Task: estimate the ML-r²SCAN result for BaHf2AlSi2N7 (Cc, no. 9).
Answer: predicted E_g 2.91 eV

Task: estimate the ML-r²SCAN result for Tm2Co3In (P-3m1, no. 164) (remark: 4f levels left out).
Answer: predicted E_g 0.00 eV